Approximate values from a learned model for possibly hypothetical materials (not calculations):

We ran ML-DFT-HSE06 on ordered Zr0.4Ti0.6In2Se5 (P2221, #17) and found that its predicted band-gap energy is 1.08 eV.